# Machine-learning estimates (not simulated directly)

With ML-r²SCAN+rVV10, we obtain for Ge5OS4 (P-3) a ΔEf of -0.42 eV/atom.